| crystal | symmetry | case | functional | energy to exchange two nearby atoms [eV] |
|---|---|---|---|---|
| niobium telluride NbTe2 | P6/mmm | Te_Nb–Nb_Te double antisite, charge: 0 | ML-DFT-r2SCAN | 4.83 |